Estimates for ideal, clean interfaces

According to ML-predicted r2SCAN+rVV10, P6/mmm LaZn5(10-10) with a P63/mmc Be(0001) overlayer has a work of separation of 2.47 J/m².
At the ML-predicted r2SCAN+rVV10 level, Ca(001) on ReO3(110) (rhenium trioxide structure) (remark: this method has passed no lab check, and failed one on pairs that react) shows a work of separation of 2.75 J/m².
At the ML-predicted r2SCAN+rVV10 level, Pm-3m ScAl3(111) on P-6m2 WN(10-10) shows a work of separation of 2.05 J/m².
At the ML-predicted r2SCAN+rVV10 level, Fm-3m HfO2(110) with a P-6m2 TaN(11-20) overlayer (remark: this method failed a lab check: work of separation) shows a work of separation of 3.07 J/m².
According to ML-predicted r2SCAN+rVV10, R-3c LaAlO3(10-11) with a Fm-3m Rh(100) overlayer (remark: this method failed a lab check: work of separation) has a work of separation of 1.15 J/m².
At the ML-predicted r2SCAN+rVV10 level, Fd-3m Si(110) with a Ccce AuSn4(010) overlayer (remark: this method failed a lab check: work of separation) shows a work of separation of 1.61 J/m².
At the ML-predicted r2SCAN+rVV10 level, Ca(111) on Sr-terminated SrZrO3(010) (orthorhombic perovskite structure) (remark: this method failed a lab check: a work of adhesion's change between two substrates) shows a work of separation of 0.83 J/m².
At the ML-predicted r2SCAN+rVV10 level, I4/mmm Pt2Si(112) on Pnma PdSi(011) shows a work of separation of 2.73 J/m².